{"formula": "MnCr2O6", "sg": "Pnnm, No. 58", "xc": "ML-r2SCAN+U", "remark": "without LO-TO splitting", "top zone-centre optical mode [cm^-1]": 731}
{"formula": "Al2Te2O", "sg": "I4_1md, No. 109", "xc": "ML-r2SCAN+rVV10", "remark": "without LO-TO splitting", "top zone-centre optical mode [cm^-1]": 755}
{"formula": "SiZr3O8", "sg": "I-42m", "xc": "ML-PBE0", "remark": "without LO-TO splitting", "top zone-centre optical mode [cm^-1]": 861}
{"formula": "SeTe", "sg": "Pnma, No. 62", "xc": "ML-r2SCAN meta-GGA", "remark": "without LO-TO splitting", "top zone-centre optical mode [cm^-1]": 201}
{"formula": "LiLaP4O12", "sg": "C2/c", "xc": "ML-r2SCAN meta-GGA", "remark": "without LO-TO splitting", "top zone-centre optical mode [cm^-1]": 1316}
{"formula": "Fe2P3N7", "sg": "C2/c, No. 15", "xc": "ML-r2SCAN meta-GGA", "remark": "without LO-TO splitting", "top zone-centre optical mode [cm^-1]": 1175}
{"formula": "LiIn5I6", "sg": "C2/m, No. 12", "xc": "ML-r2SCAN+rVV10", "remark": "without LO-TO splitting", "top zone-centre optical mode [cm^-1]": 188}
{"formula": "Sc3Sn4TeCl3O13", "sg": "P2_1, No. 4", "xc": "ML-r2SCAN meta-GGA", "remark": "without LO-TO splitting", "top zone-centre optical mode [cm^-1]": 801}